Values estimated by a neural network for known or invented materials:

Task: estimate the ML-r2SCAN+rVV10 result for Sb(0001) on YF3(010) (β-YF3 structure) (remark: this method failed a lab check).
Answer: work of separation 0.2 J/m²

Q: What does ML-DFT (r2SCAN) give for a solid solution of zirconium in cobalt at a temperature of 900 K?
A: The free energy of segregation to grain boundaries is -1.0 eV.